| compound | space group | method | remark | predicted absorption onset energy minus bandgap [eV] |
|---|---|---|---|---|
| C4H8AgNO2S | P212121 | ML-r2SCAN+rVV10 shifted to the HSE06 gap | - | 0.099 |
| C$_{16}$H$_{20}$BrN | P2$_1$ | ML-r2SCAN+rVV10 shifted to the HSE06 gap | - | 0.046 |
| FeBrF | Cmc21 | ML-r2SCAN+U+rVV10 shifted to the HSE06 gap | - | 0.308 |
| CrNbF$_6$ | P$\bar{1}$ | ML-r2SCAN+U shifted to the HSE06 gap | - | 0.084 |
| Ca6P3N | R-3 | ML-r2SCAN+rVV10 shifted to the HSE06 gap | - | 0.304 |
| Gd$_4$Si$_2$O$_7$Se$_3$ | I4$_1$/amd | ML-r2SCAN shifted to the HSE06 gap | - | 0.092 |
| Tl$_3$IrF$_6$ | P2$_1$/c | ML-r2SCAN+U shifted to the HSE06 gap | - | 0.225 |
| NdFeO$_2$ | R$\bar{3}$m | ML-r2SCAN shifted to the HSE06 gap | 4f levels left out | 0.182 |
| SrTi6O12 | P-1 | ML-r2SCAN+U shifted to the HSE06 gap | - | 0.048 |
| C$_2$H$_{10}$F$_{10}$Na$_2$Np$_2$ | P6$_3$ | ML-r2SCAN+rVV10 shifted to the HSE06 gap | - | 0.204 |
| BeAlSnO$_4$(OH) | P2$_1$/c | ML-r2SCAN shifted to the HSE06 gap | - | 0.216 |
| BaMn(SeO3)2 | P21/c | ML-r2SCAN+U shifted to the HSE06 gap | - | 0.058 |
| Rb$_4$Ce$_3$SbSe$_8$ | R$\bar{3}$m | ML-r2SCAN+rVV10 shifted to the HSE06 gap | - | 0.236 |
| Na$_5$PaO$_5$ | C2/m | ML-r2SCAN shifted to the HSE06 gap | - | 0.459 |
| InTi$_6$O$_{12}$ | P$\bar{1}$ | ML-r2SCAN+U shifted to the HSE06 gap | - | 0.055 |
| Rb$_2$PdBr$_3$Cl | Amm2 | ML-r2SCAN+rVV10 shifted to the HSE06 gap | - | 1.085 |
| AgMgPdF$_6$ | C2/m | ML-r2SCAN shifted to the HSE06 gap | - | 0.063 |
| TeMo$_2$WO$_{12}$ | P1 | ML-r2SCAN shifted to the HSE06 gap | - | 0.397 |
| Cr(BF4)2 | C2/m | ML-r2SCAN+U+rVV10 shifted to the HSE06 gap | - | 0.960 |
| Fr$_2$PaSn$_2$IF$_9$ | Cmcm | ML-r2SCAN shifted to the HSE06 gap | - | 0.642 |
| HfSnS$_4$ | Cmc2$_1$ | ML-r2SCAN+rVV10 shifted to the HSE06 gap | - | 0.540 |
| Rb$_2$BiMoO$_4$(SbO$_4$) | R$\bar{3}$ | ML-r2SCAN shifted to the HSE06 gap with spin–orbit coupling | - | 0.098 |
| RbNaOsO$_4$ | I$\bar{4}$ | ML-r2SCAN shifted to the HSE06 gap | - | 0.078 |
| RaBa$_3$Pd$_4$O$_{12}$ | P4/mmm | ML-r2SCAN shifted to the HSE06 gap | - | 0.316 |